Crystal  Theory  Estimated second layer's gap [eV]
In₀.₂₅Ga₀.₇₅As₀.₀₆₂₅Sb₀.₉₃₇₅/CdSeTe (18.75% Te), (001) orientation, at the in-plane lattice constant of GaAs₀.₃₁₂₅Sb₀.₆₈₇₅  ML-HSE06 + SOC  1.16
In0.1875Al0.75Ga0.0625P/In0.25Al0.75As on GaAs(110)  ML-HSE06 + SOC  1.63
In0.5625Ga0.4375P/Al0.3125Ga0.6875As on GaAs(110)  ML-HSE06 + SOC  1.74
In0.0625Al0.25Ga0.6875N/In0.3125Al0.3125Ga0.375N on Al0.1875Ga0.8125N(0001)  ML-HSE06 + SOC  2.60
AlAs0.6875Sb0.3125/Al0.25Ga0.75P on AlAs0.4375Sb0.5625(001)  ML-HSE06 + SOC  0.73
Al₀.₈₇₅Ga₀.₁₂₅As₀.₇₅Sb₀.₂₅/ZnSeTe (25% Te), (001) orientation, at the in-plane lattice constant of Zn₀.₈₇₅Cd₀.₁₂₅Se  ML-HSE06 + SOC  1.95
AlAsSb (12.5% Sb)/GaAsSb (12.5% Sb), (001) orientation, at the in-plane lattice constant of InP  ML-HSE06 + SOC  0.576
InAlN (31.25% In)/InGaN (6.25% In), (0001) orientation, at the in-plane lattice constant of GaN  ML-HSE06 + SOC  2.98
AlGaAs (75% Al)/In₀.₁₈₇₅Al₀.₇₅Ga₀.₀₆₂₅As₀.₄₃₇₅Sb₀.₅₆₂₅, (001) orientation, at the in-plane lattice constant of GaAs  ML-HSE06 + SOC  0.95
In₀.₀₆₂₅Ga₀.₉₃₇₅As₀.₆₂₅Sb₀.₃₇₅/In₀.₁₂₅Ga₀.₈₇₅As₀.₈₇₅P₀.₁₂₅, (001) orientation, at the in-plane lattice constant of Al₀.₃₇₅Ga₀.₆₂₅As  ML-HSE06 + SOC  1.22
In0.625Ga0.375As/Hg0.0625Mg0.9375S on In0.75Al0.25P(110)  ML-HSE06 + SOC  3.53
InAsP (56.25% P)/indium arsenide, (001) orientation, at the in-plane lattice constant of InP  ML-HSE06 + SOC  0.338
gallium antimonide/InAlAs (75% In), (110) orientation, at the in-plane lattice constant of MgS₀.₅Se₀.₅  ML-HSE06 + SOC  0.91
indium arsenide/AlGaSb (6.25% Al), (001) orientation, at the in-plane lattice constant of In₀.₄₃₇₅Ga₀.₅₆₂₅Sb  ML-HSE06 + SOC  0.339
In₀.₈₁₂₅Ga₀.₁₈₇₅As₀.₈₁₂₅Sb₀.₁₈₇₅/InAlAs (68.75% In), (001) orientation, at the in-plane lattice constant of GaAs  ML-HSE06 + SOC  1.08
In₀.₁₂₅Al₀.₅Ga₀.₃₇₅N/zinc oxide, (101̄0) orientation, at the in-plane lattice constant of GaN  ML-HSE06 + SOC  2.59